ML estimates for possibly hypothetical materials (not first-principles results)

Within ML-r2SCAN meta-GGA, intermetallic CaFe4Al6 (No. 121) is found to have a free-carrier plasma frequency of 1.78 eV.
intermetallic TaMn3Al4Fe4 (No. 187) was studied in ML-r²SCAN, quasi-harmonic to first order, where its mean linear thermal expansion coefficient at 300 K from r2SCAN equals 11.1 ppm/°C.
lanthanum niobium oxide (LaNbO3) (No. 87) was studied in ML-r²SCAN+U (remark: without LO-TO splitting), where its highest optical phonon frequency at Γ equals 678 cm-1.
a K3P(10-10) [P6_3/mmc]/ZnSb2O6(100) [P4_2/mnm] stack was studied in ML-r²SCAN+rVV10 with HSE06 band edges, where its valence band offset Ev(K3P) − Ev(ZnSb2O6) equals 2.92 eV.
Within ML-r²SCAN+rVV10, Li3N(10-10) [P6/mmm] covered by MoS2(0001) [R3m] (remark: this method failed a lab check) is found to have a work per unit area to separate the interface into two free surfaces of 0.58 J m-2.
A neutral Ti vacancy in titanium rhodium phosphide (TiRhP) (No. 189) (Ti-rich chemical potentials) was studied in ML-r2SCAN meta-GGA, where its E_form equals 2.52 eV.
Within ML-r2SCAN meta-GGA, the (100) surface of O4 Sb1 Sc1 (No. 109) is found to have a valence band maximum below the vacuum level of 7.75 eV.
Within ML-r2SCAN meta-GGA, Ga in Ru at 900 K is found to have a segregation free energy at grain boundaries (ΔF_seg) of -0.53 eV.
Within ML-r²SCAN+rVV10, Zn(0001) bonded to B-terminated CuAl2-structured Mo2B(001) (remark: this method failed a lab check) is found to have a reversible work per unit area to separate the interface into two free surfaces of 2.18 J m-2.
Within ML-r²SCAN with HSE06 band edges, interstitial O in LaNbO4 (I41/amd) (remark: further charges may be stable) is found to have a (+/0) CTL above the VBM of 0.87 eV.
The (100) surface of Zr2Co2In (P4/mbm) was studied in an ML model of the study of adsorption in HSE06+D4 (starting from r²SCAN's structures), where its NH3 adsorption energy (HSE06+D4) equals -1.22 eV.
Si0.51Y0.34Ta0.15O1.77N0.09 glass was studied in an ML model of a learned potential, where its mass density (ρ) equals 4.24 g/cm^3.